Estimates for ideal, clean interfaces

Q: What does estimated r²SCAN+rVV10 give for rhombohedral PdCoO2(01-15) with an orthorhombic platinum silicide (011) overlayer?
A: The work of separation W_sep is 3.04 J/m².

Task: estimate the estimated r²SCAN+rVV10 result for trigonal lanthanum oxysulfide (0001) with a trigonal Li2CeP2(0001) overlayer.
Answer: work of separation W_sep 1.37 J/m²

Task: estimate the estimated r²SCAN+rVV10 result for orthorhombic CaTi2O4(001) with a B1 neodymium monotelluride (100) overlayer.
Answer: work of separation W_sep 1.15 J/m²

Task: estimate the estimated r²SCAN+rVV10 result for cubic strontium zirconate (110) with a cubic cesium bromide (110) overlayer.
Answer: work of separation W_sep 0.75 J/m²

Q: What does estimated r²SCAN+rVV10 give for B2 SmRh(100) with a hexagonal titanium(0001) overlayer?
A: The work of separation W_sep is 4.93 J/m².

Task: estimate the estimated r²SCAN+rVV10 result for monoclinic zirconia(111) with an orthorhombic YCuS2(100) overlayer.
Answer: work of separation W_sep 1.05 J/m²

Q: What does estimated r²SCAN+rVV10 give for spinel zinc chromite (100) with a CsCl-type VTc(100) overlayer (remark: this method failed a lab check: work of separation)?
A: The work of separation W_sep is 4.03 J/m².

Task: estimate the estimated r²SCAN+rVV10 result for Al(001) on YB-ended YB2(11−21) (aluminium diboride structure) (remark: this method has passed no lab check, and failed one on pairs that react).
Answer: work of separation W_sep 2.51 J/m²

Q: What does estimated r²SCAN+rVV10 give for NaCl-type lithium iodide (100) with an orthorhombic arsenic pentoxide (100) overlayer?
A: The work of separation W_sep is 1.29 J/m².

Task: estimate the estimated r²SCAN+rVV10 result for Immm Nb3B4(001) on Pm-3m PrMg(110).
Answer: work of separation W_sep 3.02 J/m²

Q: What does estimated r²SCAN+rVV10 give for Pm-3m ScPt3(111) on P4/mmm Sr2Nb5O9(001)?
A: The work of separation W_sep is 1.86 J/m².

Task: estimate the estimated r²SCAN+rVV10 result for orthorhombic Pd3S(110) with a body-centered cubic molybdenum(110) overlayer.
Answer: work of separation W_sep 3.89 J/m²

Q: What does estimated r²SCAN+rVV10 give for hexagonal SrAs(10-10) with a tetragonal strontium orthotitanate (110) overlayer?
A: The work of separation W_sep is 1.2 J/m².

Q: What does estimated r²SCAN+rVV10 give for tetragonal tellurium dioxide (101) with a tetragonal niobium phosphide (001) overlayer (remark: this method failed a lab check: work of separation)?
A: The work of separation W_sep is 3.42 J/m².

Q: What does estimated r²SCAN+rVV10 give for hexagonal nickel antimonide (10-10) with a titanium disilicide (021) (Cmcm) overlayer?
A: The work of separation W_sep is 1.74 J/m².

Q: What does estimated r²SCAN+rVV10 give for C2/m TaAs2(10-1) on F-43m CdSe(100) (remark: this method failed a lab check: work of separation)?
A: The work of separation W_sep is 0.86 J/m².

Q: What does estimated r²SCAN+rVV10 give for orthorhombic zinc silicon nitride (010) with a monoclinic Ni3Sn4(100) overlayer (remark: this method failed a lab check: work of separation)?
A: The work of separation W_sep is 2.11 J/m².

Q: What does estimated r²SCAN+rVV10 give for tetragonal barium orthoplumbate (110) with a titanium dioxide (100) (P4_2/mnm) overlayer?
A: The work of separation W_sep is 1.16 J/m².

Task: estimate the estimated r²SCAN+rVV10 result for cubic ScAuSn(100) with a tetragonal NbRu(101) overlayer (remark: this method failed a lab check: work of separation).
Answer: work of separation W_sep 2.89 J/m²

Q: What does estimated r²SCAN+rVV10 give for trigonal CuScS2(11-20) with a CsCl-type VTc(110) overlayer (remark: this method failed a lab check: work of separation)?
A: The work of separation W_sep is 2.43 J/m².

Task: estimate the estimated r²SCAN+rVV10 result for tetragonal zirconium trialuminide (001) with a cubic LaCd(100) overlayer.
Answer: work of separation W_sep 2.57 J/m²

Q: What does estimated r²SCAN+rVV10 give for face-centered cubic lead(111) with a body-centered cubic lithium(100) overlayer?
A: The work of separation W_sep is 1.27 J/m².

Task: estimate the estimated r²SCAN+rVV10 result for CsCl-type TbMg(110) with a cubic Ir3Ge7(110) overlayer.
Answer: work of separation W_sep 2.61 J/m²

Q: What does estimated r²SCAN+rVV10 give for I4/mmm In(110) on R-3 ZnSnF6(11-20) (remark: this method failed a lab check: work of separation)?
A: The work of separation W_sep is 0.8 J/m².

Task: estimate the estimated r²SCAN+rVV10 result for orthorhombic calcium chloride (110) with an orthorhombic ruthenium diboride (100) overlayer (remark: this method failed a lab check: work of separation).
Answer: work of separation W_sep 0.58 J/m²

Task: estimate the estimated r²SCAN+rVV10 result for the scandium(0001)–Sn-terminated titanium tin carbide (0001) interface (remark: this method has passed no lab check, and failed one on pairs that react).
Answer: work of separation W_sep 3.31 J/m²

Q: What does estimated r²SCAN+rVV10 give for R-3c LaCuO3(11-20) on Fm-3m K2S(110) (remark: this method failed a lab check: work of separation)?
A: The work of separation W_sep is 1.23 J/m².

Task: estimate the estimated r²SCAN+rVV10 result for Mn5Si3-type pentatitanium trisilicide (10-10) with a hexagonal aluminum diboride (0001) overlayer.
Answer: work of separation W_sep 4.76 J/m²

Task: estimate the estimated r²SCAN+rVV10 result for P63mc ZnS(0001)B on R-3m Ca2PI(0001).
Answer: work of separation W_sep 0.2 J/m²

Q: What does estimated r²SCAN+rVV10 give for hexagonal tantalum diboride (10-11) with a tetragonal Mo3B2(201) overlayer?
A: The work of separation W_sep is 4.28 J/m².

Q: What does estimated r²SCAN+rVV10 give for tetragonal Sr2Nb5O9(001) with a CrB-type tantalum monoboride (001) overlayer?
A: The work of separation W_sep is 2.65 J/m².

Task: estimate the estimated r²SCAN+rVV10 result for the osmium(0001)–molybdenum disilicide (001) interface (remark: this method has passed no lab check, and failed one on pairs that react).
Answer: work of separation W_sep 4.74 J/m²